compound & theory & GB segregation free energy [eV] \\
\hline
Sb solute in W at 850 K & ML-r2SCAN & -1.80 \\
Cl in Mo at 900 K & ML-r2SCAN & -2.19 \\
Br in Cu at 550 K & ML-r2SCAN & -1.14 \\
Mg solute in Pt at 650 K & ML-r2SCAN & 0.04 \\